Neural-network predictions

## As2SeS2 in P21/c, Br on Se's site, in the growth that favours it most
ML-r2SCAN+rVV10 with HSE06 band edges results
remark: further charges may be stable
formation energy with Fermi level in mid gap: 1.01 eV

## orthorhombic Pu₃Bi₈As₃O₂₉ in Pmm2, Hᵢ defect
an ML model of the study of a defect (r2SCAN, against HSE06's band edges) results
remark: further charges may be stable
defect's formation energy in mid-gap, under the growth that favours it: -0.19 eV

## monoclinic CsAu₂F₇ in C2/c, Pt_F defect, in the growth that favours it most
ML-r2SCAN with HSE06 band edges results
remark: further charges may be stable
formation energy with Fermi level in mid gap: 3.35 eV

## monoclinic SrTeSe₂ in Pm, As_Se defect, in the growth that favours it most
ML-r2SCAN+rVV10 with HSE06 band edges results
remark: further charges may be stable
formation energy with Fermi level in mid gap: 0.94 eV

## cubic lanthanum oxide (La₂O₃) in Ia3̄, Cr_La defect, in the growth that favours it most
ML-r2SCAN with HSE06 band edges results
remark: further charges may be stable
formation energy with Fermi level in mid gap: 1.96 eV

## rhombohedral In₆Ti₂O₁₃ in R3̄, V_O defect, in the growth that favours it most
ML-r2SCAN with HSE06 band edges results
remark: further charges may be stable
formation energy with Fermi level in mid gap: -0.72 eV

## tetragonal ordered Mg₀.₅Cd₀.₅S in P4̄m2, Cdᵢ defect, in the growth that favours it most
ML-r2SCAN+rVV10 with HSE06 band edges results
remark: further charges may be stable
formation energy with Fermi level in mid gap: 1.39 eV

## hexagonal La₃CuHgSe₇ in P6₃, V_La defect, in the growth that favours it most
ML-r2SCAN with HSE06 band edges results
remark: further charges may be stable
formation energy with Fermi level in mid gap: 1.79 eV

## tetragonal Ga₂SiSe in I4̄2d, Hᵢ defect
an ML model of the study of a defect (r2SCAN, against HSE06's band edges) results
remark: further charges may be stable
defect's formation energy in mid-gap, under the growth that favours it: 1.65 eV

## orthorhombic Ag₂GeS₃ in Cmc2₁, vanadium-on-Ge substitution
an ML model of the study of a defect (r2SCAN, against HSE06's band edges) results
remark: further charges may be stable
defect's formation energy in mid-gap, under the growth that favours it: 0.34 eV

## triclinic Cu₂InAlSe₂S₂ in P1, Hᵢ defect
an ML model of the study of a defect (r2SCAN, against HSE06's band edges) results
remark: further charges may be stable
defect's formation energy in mid-gap, under the growth that favours it: 1.68 eV

## defect-spinel aluminum sulfide, Co_Al defect, in the growth that favours it most
ML-r2SCAN with HSE06 band edges results
remark: further charges may be stable
formation energy with Fermi level in mid gap: 0.53 eV

## Cu2CdGeSe4 in I-42m, interstitial H, in the growth that favours it most
ML-r2SCAN+rVV10 with HSE06 band edges results
remark: further charges may be stable
formation energy with Fermi level in mid gap: 1.57 eV

## monoclinic Al₂HfO₅ in P2/m, Hf_Al defect, in the growth that favours it most
ML-r2SCAN with HSE06 band edges results
remark: further charges may be stable
formation energy with Fermi level in mid gap: -0.76 eV

## orthorhombic FeSe₄ in C222₁, F_Se defect, in the growth that favours it most
ML-r2SCAN with HSE06 band edges results
remark: further charges may be stable
formation energy with Fermi level in mid gap: 1.14 eV

## orthorhombic W₂O₃(PO₄)₂ in Pnma, F_O defect, in the growth that favours it most
ML-r2SCAN with HSE06 band edges results
remark: further charges may be stable
formation energy with Fermi level in mid gap: -1.11 eV

## monoclinic Cu₂HgPbTe₃Se in Cm, Al_Pb defect, in the growth that favours it most
ML-r2SCAN+rVV10 with HSE06 band edges results
remark: further charges may be stable
formation energy with Fermi level in mid gap: 0.67 eV

## monoclinic PbSi(PO₄)₂ in C2/m, V_O defect, in the growth that favours it most
ML-r2SCAN with HSE06 band edges results
remark: further charges may be stable
formation energy with Fermi level in mid gap: 1.75 eV

## tetragonal SrAu₂S₂ in I4₁/amd, Coᵢ defect, in the growth that favours it most
ML-r2SCAN+rVV10 with HSE06 band edges results
remark: further charges may be stable
formation energy with Fermi level in mid gap: 2.25 eV

## cubic ordered In₀.₈₇₅Al₀.₁₂₅As in F4̄3m, Rh_In defect, in the growth that favours it most
ML-r2SCAN+rVV10 with HSE06 band edges results
remark: further charges may be stable
formation energy with Fermi level in mid gap: 2.36 eV

## monoclinic NiScAlS₄ in P2₁/m, F_S defect, in the growth that favours it most
ML-r2SCAN+rVV10 with HSE06 band edges results
remark: further charges may be stable
formation energy with Fermi level in mid gap: 0.97 eV

## monoclinic K₂PbSnBr₂Cl₄ in P2₁/c, S_Cl defect
an ML model of the study of a defect (r2SCAN+rVV10, against HSE06's band edges, with one trapped carrier's self-interaction removed) results
remark: further charges may be stable
defect's formation energy in mid-gap, under the growth that favours it: 0.01 eV

## GdSF in P4/nmm, interstitial F, in the growth that favours it most
ML-r2SCAN with HSE06 band edges results
remark: further charges may be stable
formation energy with Fermi level in mid gap: 2.54 eV

## monoclinic La₃Sc₃In₄Se₆S₈ in Cm, Cl_S defect, in the growth that favours it most
ML-r2SCAN with HSE06 band edges results
remark: further charges may be stable
formation energy with Fermi level in mid gap: 0.39 eV

## Mg3Ga2P4 in Pbam, Ga vacancy, in the growth that favours it most
ML-r2SCAN with HSE06 band edges results
remark: further charges may be stable
formation energy with Fermi level in mid gap: 1.83 eV

## ZnBaS2 in Pmn21, interstitial S, in the growth that favours it most
ML-r2SCAN+rVV10 with HSE06 band edges results
remark: further charges may be stable
formation energy with Fermi level in mid gap: 0.77 eV

## Bi4Ni3S9 in C2/m, interstitial Li
an ML model of the study of a defect (r2SCAN+rVV10, against HSE06's band edges) results
remark: further charges may be stable
defect's formation energy in mid-gap, under the growth that favours it: 0.48 eV

## InGa2As3 in Cc, As on In's site, in the growth that favours it most
ML-r2SCAN+rVV10 with HSE06 band edges results
remark: further charges may be stable
formation energy with Fermi level in mid gap: 1.48 eV

## trigonal tin diselenide (SnSe₂) in P3̄m1, As_Se defect, in the growth that favours it most
ML-r2SCAN+rVV10 with HSE06 band edges results
remark: further charges may be stable
formation energy with Fermi level in mid gap: 1.11 eV

## cubic ZnBe₃Se₄ in P4̄3m, Ga_Se defect
an ML model of the study of a defect (r2SCAN, against HSE06's band edges, with one trapped carrier's self-interaction removed) results
remark: further charges may be stable
defect's formation energy in mid-gap, under the growth that favours it: 3.48 eV

## Ga4GeO8 in C2/m, Sb on Ge's site, in the growth that favours it most
ML-r2SCAN with HSE06 band edges results
remark: further charges may be stable
formation energy with Fermi level in mid gap: -0.75 eV

## monoclinic Cu₂ZnSnOS₃ in C2/c, V_O defect, in the growth that favours it most
ML-r2SCAN with HSE06 band edges results
remark: further charges may be stable
formation energy with Fermi level in mid gap: 1.11 eV